Ni₄CoPtB₂ [P-4m2]
functional: ML-r2SCAN
spin polarisation at Fermi level: -33 %

AlZn₄GaSi₁₀ [P4₂/mmc]
functional: ML-r2SCAN
Poisson ratio: 0.287

Cs2PdBr6 [C2/m]
functional: ML-r2SCAN + SOC
valence spin splitting coefficient α: 0.0000 eV Å

YGaGe [Cmcm]
functional: ML-r2SCAN
sunlight absorbed by an opaque piece: 40.4 %